Properties predicted by machine learning for known or invented materials

Hf5Si3 contact on diamond(100) / ML-r²SCAN with HSE06 band edges (remark: this method failed a lab check) / electron Schottky barrier: 3.96 eV
tetragonal In7AlAs8 (P-42m) / ML-r²SCAN+rVV10 (remark: without LO-TO splitting) / top zone-centre optical mode: 322 cm-1
GaP/AlAs heterojunction on a (001) GaAs substrate / ML-HSE06 + SOC (remark: this method failed a lab check) / electron barrier from GaP into AlAs: 0.06 eV
LiTaS2 (P63/mmc), Li vacancy / ML-DFT-HSE06 (remark: further charges may be stable) / trap level E_t − E_v (−/0): 0.00 eV
orthorhombic Al2In2Se3S3 (Cmc2_1), Al vacancy (V_Al), at the defect's most favorable μ limit / ML-r²SCAN+rVV10 with HSE06 band edges (remark: further charges may be stable) / defect formation energy with E_F halfway between the VBM and CBM: 1.80 eV
film of NiAl(110) on rutile-structured SnO2(110) / ML-r²SCAN+rVV10 with HSE06 band edges / electron Schottky barrier: -0.32 eV
tetragonal Ti4IrCu (P4/mmm) / ML-DFT-r2SCAN / plasma energy: 3.34 eV
monoclinic Sc2Lu4O9 (C2/m) / ML-HSE06 with spin-orbit coupling where it matters / average electron effective mass: 0.89 m0
hexagonal cobalt arsenide (10-11) (P6_3/mmc) / ML-r²SCAN+rVV10 / vacuum work function: 4.87 eV
Al2Se3 (Cc), N on Se's site / ML-DFT-HSE06 (remark: further charges may be stable) / trap level E_t − E_v (−/0): 0.39 eV
hexagonal Ca3PtZn3Sn2 (P-62m) / ML-DFT-r2SCAN / bulk elastic modulus: 59 GPa
orthorhombic Co2InAlO6 (P2_12_12_1), interchange of one Al atom and one In atom, charge: 0 / ML-DFT-r2SCAN / energy cost of swapping two nearby atoms: 0.72 eV
a-Te0.41Se0.25Ge0.2Sb0.14 / ML-r²SCAN+rVV10 (remark: a learned potential made the glass) / energy of formation: -0.05 eV per atom
GaAs/In0.0625Ga0.9375As on GaAs(001) / ML-HSE06 + SOC (remark: this method failed a lab check) / electron barrier from GaAs into In0.0625Ga0.9375As: -0.09 eV
monoclinic Ca4(NH2)2ClF5 (Pm) / ML-DFT-r2SCAN / E_f: -2.53 eV per atom
monoclinic SnHf2O6 (C2/c), temperature: 300 / ML-DFT-r2SCAN / Tr(κ_L)/3 of the isotopically pure material at 300 K (BTE, r2SCAN functional): 6.9 W/(m·K)
hexagonal YZnC6 (P6/mmm) / ML-DFT-r2SCAN / E_f: -0.06 eV per atom
a-W0.82Nb0.18Ox / ML-r²SCAN+rVV10 (remark: a learned potential made the glass) / dens.: 5.06 g cm⁻³
TiNb4P (Cmmm) / ML-DFT-r2SCAN / E_f: -0.41 eV per atom
InGaSb (25% In)/In0.375Al0.625As0.625Sb0.375 heterojunction on a (001) GaSb substrate / ML-HSE06 + SOC (remark: this method failed a lab check) / hole barrier from In0.25Ga0.75Sb into In0.375Al0.625As0.625Sb0.375: 0.60 eV
1L PdS2/NbSe2 / ML-r²SCAN+rVV10 / work of adhesion W_adh for rigid separation: 0.30 J/m²
a-SiHfTiOx (Si:Hf:Ti = 67:27:6) / ML-r²SCAN with HSE06's shift (remark: a learned potential made the glass; this method failed a lab check) / estimated Tauc gap: 4.90 eV
β-In0.5Ga1.5O3/β-Al0.75Ga1.25O3 on β-Al0.25Ga1.75O3(010) / an ML model of a dielectric-dependent hybrid + SOC (remark: this method failed a lab check) / hole barrier from β-In0.5Ga1.5O3 into β-Al0.75Ga1.25O3: 0.04 eV
triclinic CuGePS (011) (P-1) / ML-r²SCAN+rVV10 / surface energy: 0.70 J/m²
triclinic Zn3SnH2BrCl3F2 (P-1) / ML-DFT-r2SCAN / shear modulus: 6.6 GPa
amorphous SiO2–HfO2 dielectric stack incorporating a layer of Ge–Na–O with cation fractions of 50% Ge and 50% Na / ML-DFT-r2SCAN (remark: a learned potential made the glass; this method failed a lab check; the HfO2 is largely crystalline) / threshold voltage shift ΔV_th: -0.867 V
MoNi/ZrO2 interface, interfacial oxygen 2 nm⁻² / ML-DFT-r2SCAN (remark: a learned potential made the glass; this method failed a lab check) / EWF: 4.32 eV
Hf3AuN (Pm-3m) / ML-r²SCAN+rVV10 / shear modulus: 100 GPa
BAu3(PO2)4(PO3)16 (P-1), (10-2) surface / ML-r²SCAN+rVV10 / ionisation energy: 8.33 eV
hexagonal aluminum (P6_3/mmc), Mo in dilute solid solution / ML-DFT-r2SCAN / heat of solution with respect to the pure elemental solute: -0.71 eV
orthorhombic NdCrP3 (Pnma), neutral P vacancy (V_P), phosphorus-rich environment / ML-DFT-r2SCAN / energy of formation: 1.13 eV
cubic GaAl3Sb4 (P-43m), substitutional Si impurity at the Al site (Si_Al) / ML-DFT-HSE06 (remark: further charges may be stable) / trap level E_t − E_v (0/+): 1.13 eV